Estimates, from a fitted model

For each compound: ML-estimated average atomic volume [Å³]; ML-estimated highest phonon frequency [meV]; ML-estimated Debye temperature Θ_D [K]; ML-estimated heat of formation [eV per atom]
Ca3Al15Fe2 18.0 46 482 -0.27
K8GdY2B3O13 15.9 150 355 -2.7
Cs3AgTeS9 30 57 158 -0.64
RbSbSeF10 16.4 90 183 -2.2
Zr2In 22 26 298 -0.39
CdDyS2I 27 39 186 -1.5
Sm2CoO4 [I4/mmm] 12.9 78 388 -3.0
La2Pt 29 17 163 -0.9